Estimated by a model fitted to DFT

Task: estimate the ML-r2SCAN+rVV10 result for a Sr(111)/VN(001) (rock salt type) stack (remark: this method has passed no lab check, and failed one on pairs that react).
Answer: work of separation 1.32 J/m²

Q: What does ML-r2SCAN+rVV10 give for cubic Cu(110) on an orthorhombic GeAsSe(001) substrate (remark: this method failed a lab check: work of separation)?
A: The work of separation is 1.07 J/m².